Estimated by a model fitted to DFT

1. diamond cubic Si, complex formed by a substitutional zinc atom and chlorine at an interstitial site: surrogate HSE binding energy (positive if they attract) (between neutral defects) 2.12 eV
2. c-BAs, complex formed by a sodium-for-boron substitution and a phosphorus-for-arsenic substitution: ML-HSE binding energy (positive if they attract) (between neutral defects) 0.84 eV
3. InGaZnO4 in P2/m, complex formed by a fluorine-for-oxygen substitution and a hafnium-for-zinc substitution, alloy with ordered site occupancy: ML-predicted HSE binding energy (positive if they attract) (Fermi level at the valence band's top) -0.69 eV
4. 4H-SiC, complex formed by a boron-for-carbon substitution and a nickel-for-carbon substitution: ML-predicted HSE binding energy (positive if they attract) (B_C(-1) + Ni_C(+1) → B_C–Ni_C(0)) 0.93 eV
5. bromellite (BeO), complex formed by a zirconium-for-beryllium substitution and sodium at an interstitial site: surrogate HSE binding energy (positive if they attract) (Zr_Be(0) + Na_i(-1) → Zr_Be–Na_i(-1)) 2.62 eV
6. low quartz (SiO2), complex formed by a sodium-for-silicon substitution and a tin-for-silicon substitution: estimated HSE binding energy (positive if they attract) (Fermi level at the conduction band's bottom) -1.32 eV
7. 2H-MoS2, complex formed by a carbon-for-sulfur substitution and potassium at an interstitial site: ML-HSE binding energy (positive if they attract) (Fermi level at the valence band's top) 0.36 eV
8. hexagonal La2O3 in P-3m1, complex formed by a carbon-for-lanthanum substitution and an oxygen interstitial: ML-HSE binding energy (positive if they attract) (Fermi level at mid-gap) 1.36 eV
9. CaF2 in Fm-3m, complex formed by a cadmium-for-calcium substitution and potassium at an interstitial site: ML-predicted HSE binding energy (positive if they attract) (Cd_Ca(+1) + K_i(+1) → Cd_Ca–K_i(+2)) -0.01 eV
10. bixbyite In2O3, complex formed by a chlorine-for-oxygen substitution and an yttrium-for-indium substitution: ML-estimated HSE binding energy (positive if they attract) (Cl_O(+1) + Y_In(0) → Cl_O–Y_In(+1)) -0.08 eV
11. monoclinic ZrO2 in P2_1/c, complex formed by a gallium-for-oxygen substitution and a selenium-for-oxygen substitution: surrogate HSE binding energy (positive if they attract) (between neutral defects) 0.94 eV
12. hexagonal GaN, complex formed by a nickel-for-gallium substitution and a zinc-for-gallium substitution: ML-HSE binding energy (positive if they attract) (Ni_Ga(-1) + Zn_Ga(-1) → Ni_Ga–Zn_Ga(-2)) -0.42 eV
13. h-BN, complex formed by a lithium-for-boron substitution and a zinc-for-boron substitution: ML-estimated HSE binding energy (positive if they attract) (between neutral defects) 1.72 eV
14. CuAu-I ordered In0.5Ga0.5As in P-4m2, complex formed by a cadmium-for-gallium substitution and a magnesium-for-gallium substitution, alloy with ordered site occupancy: estimated HSE binding energy (positive if they attract) (Cd_Ga(-1) + Mg_Ga(-1) + 2 h⁺ → Cd_Ga–Mg_Ga(0)) -0.04 eV
15. anatase (TiO2), complex formed by a nitrogen-for-oxygen substitution and beryllium at an interstitial site: ML-predicted HSE binding energy (positive if they attract) (between neutral defects) 2.41 eV
16. zinc-blende Si0.5Ge0.5 in F-43m, complex formed by a lithium-for-silicon substitution and oxygen at an interstitial site, alloy with ordered site occupancy: ML-HSE binding energy (positive if they attract) (between neutral defects) 0.89 eV
17. ceria (CeO2) in Fm-3m, complex formed by a silicon-for-cerium substitution and an yttrium-for-cerium substitution: estimated HSE binding energy (positive if they attract) (Si_Ce(+1) + Y_Ce(-1) → Si_Ce–Y_Ce(0)) 0.45 eV
18. zircon-type HfSiO4, complex formed by an aluminum-for-hafnium substitution and silicon on the hafnium site: estimated HSE binding energy (positive if they attract) (Fermi level at mid-gap) 0.32 eV
19. zinc-blende CdTe in F-43m, Sn on Cd's site next to a vacancy of Te: estimated HSE binding energy (positive if they attract) (between neutral defects) 0.88 eV
20. cubic diamond (C), complex formed by a substitutional aluminum atom and chlorine at an interstitial site: ML-predicted HSE binding energy (positive if they attract) (Al_C(+1) + Cl_i(+1) → Al_C–Cl_i(+2)) 1.82 eV
21. monoclinic HfO2, complex formed by an iron-for-hafnium substitution and nickel at an interstitial site: ML-HSE binding energy (positive if they attract) (Fe_Hf(0) + Ni_i(+2) → Fe_Hf–Ni_i(+2)) 1.26 eV
22. ordered Hf0.5Zr0.5O2 in Pc, complex formed by a gallium-for-hafnium substitution and a silicon-for-oxygen substitution, alloy with ordered site occupancy: estimated HSE binding energy (positive if they attract) (between neutral defects) 3.82 eV
23. Ge-I, complex formed by a substitutional iodine atom and a substitutional silicon atom: ML-estimated HSE binding energy (positive if they attract) (between neutral defects) 0.16 eV
24. θ-Al2O3 in C2/m, complex formed by a bromine-for-oxygen substitution and a nitrogen-for-oxygen substitution: estimated HSE binding energy (positive if they attract) (Br_O(-1) + N_O(-1) → Br_O–N_O(-2)) 0.03 eV